ML estimates for materials that may not exist (not simulated directly).

orthorhombic Ba$_{3}$In$_{3}$Al$_{2}$(132) (No. 63) by ML-r²SCAN -> work function 2.91 eV
orthorhombic Sc$_{2}$Au$_{3}$N(010) (No. 51) by ML-r²SCAN -> work function 4.55 eV
rhombohedral CoNi$_{3}$(0001) (No. 166) by ML-r²SCAN -> work function 4.92 eV
orthorhombic Ba$_{5}$Al$_{2}$Bi$_{6}$(110) (No. 55) by ML-r2SCAN+rVV10 -> work function 3.52 eV
orthorhombic Zr$_{5}$In$_{3}$(015) (No. 69) by ML-r²SCAN -> work function 4.00 eV
cubic ScFeOs$_{2}$(111) (No. 225) by ML-r²SCAN -> work function 3.41 eV
orthorhombic Ti$_{3}$BN(121) (No. 62) by ML-r²SCAN -> work function 3.49 eV
orthorhombic TaRh$_{3}$Zn$_{2}$(110) (No. 65) by ML-r²SCAN -> work function 4.46 eV
monoclinic BaPdPtBi$_{2}$(11$\bar{1}$) (No. 11) by ML-r²SCAN -> work function 3.57 eV
Ti5GeSb2 (I4/mcm), (100) surface by ML-r²SCAN -> work function 4.17 eV
tetragonal La$_{5}$Bi$_{4}$As(001) (No. 139) by ML-r2SCAN+rVV10 -> work function 3.86 eV
trigonal RhAl$_{2}$Ge$_{2}$(0001) (No. 164) by ML-r²SCAN -> work function 4.81 eV